Approximate values from a learned model for known or invented materials (not simulated directly).

With ML-r²SCAN+rVV10, we obtain for the (001) surface of CaSn2GeTe4 (space group P2/m, monoclinic) an ionization potential of 4.36 eV. Calculations on Mo3Ni3O (space group Fd-3m, cubic) with ML-PBEsol yield a K0 of 280 GPa. With ML-r2SCAN, we obtain for Zr3Rh on amorphous Al2O3 (remark: a learned potential made the glass; this method failed a lab check) an eWF of 3.68 eV. Calculations on the (0001) surface of SmPO4 (samarium phosphate) (space group P6_422, hexagonal) with ML-r2SCAN yield a surface energy per unit area of 1.08 J/m^2. With ML-r2SCAN, we obtain for Zn3AsSe2O2 (space group Fmm2, orthorhombic) (remark: without LO-TO splitting) a maximum zone-center phonon frequency (no LO-TO splitting) of 542 1/cm. Calculations on GaAs/MgSe grown on InP(001) with ML-HSE06 + spin-orbit coupling (remark: this method failed a lab check) yield a conduction-band edge of MgSe above that of GaAs of 0.76 eV. Calculations on Zr5Ta4C5N4 (space group Pm, monoclinic) with ML-r2SCAN yield a K0 of 278 GPa. Calculations on a mercury interstitial in MgHg2Se3 (space group Fdd2, orthorhombic) with ML-r²SCAN with HSE06 band edges (remark: further charges may be stable) yield a (0/-) defect level above the top of the valence band of 1.43 eV. With ML-r2SCAN, we obtain for Hf3ZnN (space group Cmcm, orthorhombic) a ρ(300 K) of 45.0 μΩ·cm. With ML-HSE06, we obtain for Zr3P3N7 (space group P2/c, monoclinic) an optical dielectric constant of 7.61. Calculations on SrZrO3/LaAl0.25Sc0.75O3 on Ba0.5Ca0.5HfO3(001) with an ML model of a dielectric-dependent hybrid + spin-orbit coupling (remark: this method failed a lab check) yield a conduction-band edge of LaAl0.25Sc0.75O3 above that of SrZrO3 of 0.80 eV. With ML-r2SCAN, we obtain for HoTaAl2B5 (space group Fmmm, orthorhombic) (remark: 4f levels left out) an estimated Eg of 0.00 eV.